Q: What does ML-r²SCAN give for the (100) face of Y$_{2}$Cr$_{2}$C$_{3}$ in No. 12?
A: The E$_{vac}$ − E$_{F}$ is 3.9 eV.